Task: estimate the ML-r²SCAN+rVV10 with HSE06 band edges result for the interface between Cu$_{3}$Au (111) and ZnGa$_{2}$O$_{4}$ (001).
Answer: barrier height Φ$_{Bn}$ 1.29 eV

Q: What does ML-r²SCAN+rVV10 with HSE06 band edges give for the interface between TiAl (101) and KBr (110)?
A: The barrier height Φ$_{Bn}$ is 1.38 eV.

Q: What does ML-r²SCAN+rVV10 with HSE06 band edges give for the interface between Re (0001) and Bi$_{2}$O$_{3}$ (010)?
A: The barrier height Φ$_{Bn}$ is 1.08 eV.

Q: What does ML-r²SCAN+rVV10 with HSE06 band edges give for TiN(001) on YTaO4(010) (M′-fergusonite structure)?
A: The barrier height Φ$_{Bn}$ is 0.55 eV.

Q: What does ML-r²SCAN+rVV10 with HSE06 band edges give for the interface between Ir (111) and MgGa$_{2}$O$_{4}$ (001)?
A: The barrier height Φ$_{Bn}$ is 2.08 eV.

Q: What does ML-r²SCAN+rVV10 with HSE06 band edges give for the interface between TiAl (101) and LiTaO$_{3}$ (10$\bar{1}$0)?
A: The barrier height Φ$_{Bn}$ is 0.77 eV.

Task: estimate the ML-r²SCAN+rVV10 with HSE06 band edges result for the interface between Pt$_{3}$Sn (111) and Ti-terminated CaTiO$_{3}$ (010).
Answer: barrier height Φ$_{Bn}$ 0.89 eV

Q: What does ML-r²SCAN+rVV10 with HSE06 band edges give for Cr(110) on Li2O(111) (antifluorite structure)?
A: The barrier height Φ$_{Bn}$ is 4.99 eV.

Task: estimate the ML-r²SCAN+rVV10 with HSE06 band edges result for the interface between Ni (001) and YOF (0001).
Answer: barrier height Φ$_{Bn}$ 2.98 eV

Task: estimate the ML-r²SCAN+rVV10 with HSE06 band edges result for the interface between Sc (0001) and bixbyite-type In$_{2}$O$_{3}$ (110).
Answer: barrier height Φ$_{Bn}$ -0.58 eV

Task: estimate the ML-r²SCAN+rVV10 with HSE06 band edges result for the interface between Pd (111) and MgO (110).
Answer: barrier height Φ$_{Bn}$ 3.62 eV

Task: estimate the ML-r²SCAN+rVV10 with HSE06 band edges result for the interface between Pd (001) and GaN (10$\bar{1}$0).
Answer: barrier height Φ$_{Bn}$ 1.79 eV